| Formula | Symmetry | System | Theory | Ionization potential [eV] |
|---|---|---|---|---|
| Ca2BiCrO6 | P21/c, #14 | (100) surface plane | ML-r2SCAN+rVV10 | 5.02 |